# Approximate values from a learned model for known or invented materials

When the tetragonal Hf2TiS6 (110) surface in P4_2/mnm, tetragonal is calculated with ML-DFT-r2SCAN, the ionization energy is 6.45 eV.